1. SrCu2O2 [I41/amd], I on O's site: ML-r2SCAN with HSE06 band edges (remark: further charges may be stable) (0/-1) charge transition level below the CBM 0.7 eV
2. La3BeAlS7 [P6_3, #173], N incorporated on the S sublattice: ML-DD-RSH-CAM (remark: further charges may be stable) (0/-1) charge transition level below the CBM 2.7 eV
3. CaTiTeO6 [P312, #149], Li incorporated on the Ca sublattice: ML-r2SCAN with HSE06 band edges (remark: further charges may be stable) (0/-1) charge transition level below the CBM 3.4 eV
4. CuAl3As2Se2 [P-4m2, #115], C incorporated on the As sublattice: ML-hybrid DFT (HSE06) (remark: further charges may be stable) (0/-1) charge transition level below the CBM 1.9 eV
5. La3Y3Sc2S12 [C2, #5], S vacancy: ML-DD-RSH-CAM (remark: further charges may be stable) (0/-1) charge transition level below the CBM 0.0 eV
6. Li2CdGeSe4 [I-42m, #121], Li vacancy: ML-r2SCAN+rVV10 with HSE06 band edges (remark: further charges may be stable) (0/-1) charge transition level below the CBM 2.0 eV
7. BiOBr [P4/nmm, #129], Pb incorporated on the Bi sublattice: ML-r2SCAN+rVV10 with HSE06 band edges (remark: further charges may be stable) (0/-1) charge transition level below the CBM 2.5 eV
8. InAl3As4 [P-43m, #215], Zn incorporated on the In sublattice: ML-hybrid DFT (HSE06) (remark: further charges may be stable) (0/-1) charge transition level below the CBM 2.1 eV
9. Cu2ZnGeSe2S2 [Pmn21], Cd on Ge's site: ML-r2SCAN with HSE06 band edges (remark: further charges may be stable) (0/-1) charge transition level below the CBM 1.4 eV
10. YAgGe2Se4 [Fmm2, #42], Sb incorporated on the Ge sublattice: ML-hybrid DFT (HSE06) (remark: further charges may be stable) (0/-1) charge transition level below the CBM 0.2 eV
11. CuHg2AlSe4 [I-4, #82], Li incorporated on the Hg sublattice: ML-hybrid DFT (HSE06) (remark: further charges may be stable) (0/-1) charge transition level below the CBM 0.8 eV
12. LiBeN [P2_1/c, #14], Cu incorporated on the Be sublattice: ML-hybrid DFT (HSE06) (remark: further charges may be stable) (0/-1) charge transition level below the CBM 1.9 eV
13. AgCuCdSiTe4 [I-4], Sc on Cd's site: ML-hybrid DFT (HSE06) (remark: further charges may be stable) (0/-1) charge transition level below the CBM 0.0 eV
14. Ag2NiGa2Te5 [C2], Ag on Ni's site: ML-hybrid DFT (HSE06) (remark: further charges may be stable) (0/-1) charge transition level below the CBM 0.8 eV
15. Zn2GeSiP4 [I-4, #82], C incorporated on the P sublattice: ML-r2SCAN with HSE06 band edges (remark: further charges may be stable) (0/-1) charge transition level below the CBM 1.9 eV
16. TaO(AsO4) [P2_12_12_1, #19], Si incorporated on the Ta sublattice: ML-hybrid DFT (HSE06) (remark: further charges may be stable) (0/-1) charge transition level below the CBM 3.6 eV
17. BeSiAs2 [I-42d, #122], antisite Be on the As sublattice: ML-DD-RSH-CAM (remark: further charges may be stable) (0/-1) charge transition level below the CBM 1.2 eV
18. Cu2ZnGeS4 [I-4], Cr on Zn's site: ML-hybrid DFT (HSE06) (remark: further charges may be stable) (0/-1) charge transition level below the CBM 0.3 eV
19. M-fergusonite DyTaO4, Ta self-interstitial: ML-r2SCAN with HSE06 band edges (remark: further charges may be stable; 4f levels left out) (0/-1) charge transition level below the CBM 1.0 eV
20. Suzuki-type Na6CdCl8, Pt incorporated on the Cd sublattice: ML-hybrid DFT (HSE06) (remark: further charges may be stable) (0/-1) charge transition level below the CBM 0.9 eV
21. Ag2SbSiSe3La [Cm, #8], La vacancy: ML-hybrid DFT (HSE06) (remark: further charges may be stable) (0/-1) charge transition level below the CBM 0.9 eV
22. CdZnTe2 [P-4m2], Fe on Zn's site: ML-r2SCAN+rVV10 with HSE06 band edges (remark: further charges may be stable) (0/-1) charge transition level below the CBM 0.2 eV
23. Au2MnSiTe4 [I-42m, #121], Te vacancy: ML-DD-RSH-CAM (remark: further charges may be stable) (0/-1) charge transition level below the CBM 0.4 eV
24. Sb2Si3O9 [P6_3/m, #176], N incorporated on the O sublattice: ML-hybrid DFT (HSE06) (remark: further charges may be stable) (0/-1) charge transition level below the CBM 3.5 eV